Machine-learning estimates, not calculations

At the ML-HSE level, the (Zn$_\text{Zr}$ + In$_\text{Zr}$) complex in m-zirconia shows a pairing energy (Fermi level at the host's own trapped hole's level, isolated defects minus complex) of 0.58 eV. At the surrogate HSE level, Si on Hf's site next to Sr on Si's site in HfSiO4 in I41/amd (remark: shallow levels aren't counted) shows a (+2/+1) CTL above the VBM of 0.68 eV. At the surrogate HSE level, the (Sn$_\text{Zn}$ + Sb$_\text{Zn}$) complex in IGZO in P2/m, monoclinic (an ordered alloy) shows a pairing energy (neutral pair from neutral constituents, isolated defects minus complex) of -0.08 eV. At the ML-estimated HSE level, C on N's site next to La on B's site in h-BN in P63/mmc shows a pairing energy (neutral pair from neutral constituents, isolated defects minus complex) of 1.15 eV.